ML-r2SCAN+rVV10 gives amorphous 78.1HfO2·15SiO2·7Al2O3 (remark: a learned potential made the glass) a per-atom formation energy of -3.55 eV/atom.